Machine-learning estimates, not calculations

With surrogate r2SCAN+rVV10, we obtain for cubic CsH (110) on a tetragonal CuAlSe2 (110) substrate a work of separation of 0.59 J/m².
Calculations on P4132 Ta3Al2C(110) on P63/mmc TiSe(10-10) with surrogate r2SCAN+rVV10 yield a work of separation of 2.59 J/m².
Calculations on tetragonal ZnSnAs2 (110) on a tetragonal CdSnAs2 (110) substrate with surrogate r2SCAN+rVV10 yield a work of separation of 1.46 J/m².
With surrogate r2SCAN+rVV10, we obtain for cubic TaIr3 (111) on a cubic CsPbF3 (110) substrate (remark: this method failed a lab check: work of separation) a work of separation of 1.15 J/m².